Calculated results with some random noise added

## m-HfO2, O-site C neighboring Hf-site Lu (CO–LuHf)
approximate HSE06 hybrid DFT results
Eb ((C_O–Lu_Hf)^{•••} formed from C_O^{••••} + Lu_Hf′, positive = bound): 1.32 eV

## β-Ga2O3 in C2/m, N on O's site next to interstitial H
approximate HSE06 hybrid DFT results
transition level (0/2+) below Ec: 2.57 eV